Machine-learning estimates for known or invented materials

At the ML-DFT-r2SCAN level, LiTi₄AlN₂ [P-6m2, no. 187] shows a predicted E_gap of 0.00 eV.
At the ML-DFT-r2SCAN level, the (111) surface of V3Sn [Pm-3n] shows a surface formation energy of 2.11 J m⁻².
At the ML-r2SCAN+rVV10 level, amorphous GeTeS (atomic ratio Ge:Te:S = 50:25:25) (remark: a learned potential made the glass) shows a Young's modulus of 32.1 GPa.
At the ML model of a learned potential level, amorphous Sb32Se68 shows a ρ_mass of 5.15 g/cm3.
At the ML-DFT-PBEsol level, Ni₂Cu₆B [Pmmm, no. 47] shows a predicted E_gap of 0.00 eV.
At the ML-r2SCAN+rVV10 level, the (11-2) facet of Sb₂TeS₄ [C2/m, no. 12] shows a valence band maximum below the vacuum level of 5.39 eV.
According to ML-r2SCAN with HSE06 band edges, a RuB₂ contact to CdTe(001) (remark: this method failed a lab check) has a Schottky barrier to the conduction band of 0.32 eV.
According to ML-DFT-r2SCAN, Sr₂Cu₆Te₅ [I4/mmm, no. 139] has a modulus of rigidity of 16.3 GPa.
According to ML-r2SCAN+rVV10, KScSeS [R3m] has an orientation-averaged linear expansion coefficient α(300 K) of 14.9 10⁻⁶/K.
According to ML-r2SCAN+rVV10 with HSE06 band edges, the hexagonal MoSe₂(0001)/monoclinic MnPS₃(001) interface has an Ev(MoSe₂) - Ev(MnPS₃) of 1.44 eV.
At the ML-DFT-r2SCAN level, ScHfTaO6 [P42nm] shows an electron band mass of 1.95 mₑ.
At the ML-r2SCAN+rVV10 level, Ba6IrN [C2/m] shows a heat of formation of -0.28 eV/atom.